Compound  Method  Remark  Valence band offset Ev(first layer) − Ev(second layer) [eV]
β-AlₓIn₁₋ₓGaO₃ (x = 0.75)–β-Al₀.₇₅In₀.₅Ga₀.₇₅O₃ heterointerface on β-Al₀.₅Ga₁.₅O₃(010)  an ML model of a dielectric-dependent hybrid + SOC  this method failed a lab check  -0.04
Sr0.5Ca0.5Hf0.25Sn0.75O3/PbZrO3 on PbSnO3(001)  an ML model of a dielectric-dependent hybrid + SOC  this method failed a lab check  -1.47